Crystal & Functional & ΔG$_{seg}$ (bulk → GB) [eV] \\
\hline
Ni with Sc in solid solution (400 K) & ML-DFT (r2SCAN) & -1.00 \\
Mo with Sb in solid solution (800 K) & ML-DFT (r2SCAN) & -1.09 \\
Si solute in hcp Co at 450 K & ML-DFT (r2SCAN) & -0.27 \\
Ca in Co at 850 K & ML-DFT (r2SCAN) & -1.46 \\